Machine-learning estimates, not calculations

film of PtSn(10-10) on BaNb4O6(100) / ML-estimated r2SCAN+rVV10 / work of interfacial separation 2.19 J/m2
film of NbSi2(0001) on BeTe(100) / ML-estimated r2SCAN+rVV10 (remark: this method failed a lab check: work of separation) / work of interfacial separation 1.63 J/m2